Estimates for ideal, clean interfaces

Formula	Theory	Remark	Result
hexagonal ZrB2 (10-11) covered by cubic SrPd2 (110)	estimated r²SCAN+rVV10	-	work of separation per unit area 2.83 J/m²
I4/mcm Mo2B(001) on Fm-3m La(100)	estimated r²SCAN+rVV10	-	work of separation per unit area 2.95 J/m²
P-3m1 ZrTe2(0001) on R-3m KHoS2(0001)	estimated r²SCAN+rVV10	this method failed a lab check: work of separation	work of separation per unit area 0.3 J/m²
orthorhombic Sr2Nb2O7 (010) covered by hexagonal Cd (10-11)	estimated r²SCAN+rVV10	this method failed a lab check: work of separation	work of separation per unit area 0.46 J/m²
orthorhombic CoB (110) covered by monoclinic TaSe3 (001)	estimated r²SCAN+rVV10	-	work of separation per unit area 1.67 J/m²
Al3Sc (111) coating on tungsten carbide-type MoC (10−10)	estimated r²SCAN+rVV10	this method has passed no lab check, and failed one on pairs that react	interface separation energy 3.64 J/m²
cubic AcH2 (110) covered by tetragonal Ti5Te4 (100)	estimated r²SCAN+rVV10	-	work of separation per unit area 0.73 J/m²
Im-3m W(100) on P63/mmc Tb(0001)	estimated r²SCAN+rVV10	-	work of separation per unit area 4.17 J/m²
4H SiC(0001)B on Fm-3m ZrO2(111)	estimated r²SCAN+rVV10	-	work of separation per unit area 2.46 J/m²
cubic TiIr3 (111) covered by cubic LuRh2 (111)	estimated r²SCAN+rVV10	-	work of separation per unit area 4.81 J/m²
Ga(010) on TiO2-ended BaTiO3(001) (cubic perovskite structure)	estimated r²SCAN+rVV10	this method failed a lab check: a work of adhesion's change between two substrates	interface separation energy 1.02 J/m²
cubic SrTl (110) covered by hexagonal Hf5Si3 (10-10)	estimated r²SCAN+rVV10	-	work of separation per unit area 2.22 J/m²
cubic Ba3SnO (111) covered by monoclinic TaTe2 (20-1)	estimated r²SCAN+rVV10	-	work of separation per unit area 1.46 J/m²
Pt(001) on TiN(001) (rock salt structure)	estimated r²SCAN+rVV10	this method has passed no lab check, and failed one on pairs that react	interface separation energy 3.08 J/m²
cubic NiSi2 (111) covered by cubic AuZn (110)	estimated r²SCAN+rVV10	-	work of separation per unit area 2.21 J/m²
tetragonal TiAlN2 (001) [rock salt (100)] covered by hexagonal Tm (0001)	estimated r²SCAN+rVV10	-	work of separation per unit area 2.8 J/m²
rhombohedral TlBiTe2 (0001) covered by rhombohedral InSe (0001)	estimated r²SCAN+rVV10	-	work of separation per unit area 0.21 J/m²
tetragonal Mg2NF (001) covered by cubic Mg3NF3 (100)	estimated r²SCAN+rVV10	-	work of separation per unit area 2.02 J/m²
cubic YRh2 (110) covered by cubic Ti2C (110)	estimated r²SCAN+rVV10	-	work of separation per unit area 4.23 J/m²
orthorhombic Cu3Al (100) covered by hexagonal Nb3Se4 (10-10)	estimated r²SCAN+rVV10	-	work of separation per unit area 1.43 J/m²
cubic SrN2O6 (100) covered by orthorhombic FeP2 (101)	estimated r²SCAN+rVV10	-	work of separation per unit area 0.47 J/m²
TiSi2 (001) (Fddd) covered by cubic PrPt2 (111)	estimated r²SCAN+rVV10	-	work of separation per unit area 3.23 J/m²
cubic Si (100) covered by cubic BaMoO3 (100)	estimated r²SCAN+rVV10	this method failed a lab check: work of separation	work of separation per unit area 2.7 J/m²
orthorhombic La2TiO5 (001) covered by cubic Si (100)	estimated r²SCAN+rVV10	-	work of separation per unit area 1.96 J/m²
orthorhombic Ba2PdF6 (100) covered by tetragonal RuO2 (110)	estimated r²SCAN+rVV10	this method failed a lab check: work of separation	work of separation per unit area 1.86 J/m²
cubic K3AuO (100) covered by cubic LaNi2 (110)	estimated r²SCAN+rVV10	this method failed a lab check: work of separation	work of separation per unit area 1.47 J/m²
Ir (111) coating on C40-type TaSi2 (10−11)	estimated r²SCAN+rVV10	this method has passed no lab check, and failed one on pairs that react	interface separation energy 4.57 J/m²
rhombohedral Sr2NI (10-14) covered by hexagonal Mo2GaC (0001)	estimated r²SCAN+rVV10	this method failed a lab check: work of separation	work of separation per unit area 1.41 J/m²
P6/mmm NbB2(10-11) on P42/mnm RuO2(110)	estimated r²SCAN+rVV10	-	work of separation per unit area 2.59 J/m²
Pm-3m Sc3InN(100) on Fm-3m Al(110)	estimated r²SCAN+rVV10	-	work of separation per unit area 2.07 J/m²
Pt (001) coating on W5Si3-type W5Si3 (101)	estimated r²SCAN+rVV10	this method has passed no lab check, and failed one on pairs that react	interface separation energy 4.86 J/m²
P-3m1 Pr2O3(0001) on Pmc21 ScAlN2(010) [wurtzite (10-10)]	estimated r²SCAN+rVV10	-	work of separation per unit area 1.77 J/m²